Estimated by a model fitted to DFT

monoclinic Ga2O3, I–N defect pair (I_O–N_O) by ML-HSE06 (remark: shallow levels aren't counted) => transition level above valence band (+4/+3) 0.46 eV
wurtzite GaN (P63mc), Y on Ga's site next to a vacancy of Ga by ML-HSE06 => binding energy (positive if they attract) (Y_Ga(0) + v_Ga(+1) → Y_Ga–v_Ga(+1)) 0.46 eV
cubic SiC (F-43m, #216), V_Si-mediated Y_Si diffusion, 3C, +3 charge state by ML-predicted r2SCAN => migration barrier 5.5 eV
monoclinic HfO2, P–S defect pair (P_Hf–S_O) by ML-HSE06 => binding energy (positive if they attract) (Fermi level at the conduction band's bottom) 1.4 eV
alpha-Al2O3 (R-3c), Be on Al's site next to a vacancy of O by surrogate HSE06 (remark: shallow levels aren't counted) => transition level above valence band (+1/0) 4.38 eV
Si2N2O (Cmc21), C on O's site next to Cl on N's site by estimated HSE06 => binding energy (positive if they attract) (Fermi level at mid-gap) 2.59 eV
trigonal SiO2 (P3_221, #154), Te hopping between interstitial positions, α-quartz, +2 charge state by surrogate r2SCAN => migration barrier 0.55 eV
HfZrO4 (Pc), Ga on Zr's site next to La on Hf's site, an ordered alloy by surrogate HSE06 => binding energy (positive if they attract) (Fermi level at mid-gap) 0.13 eV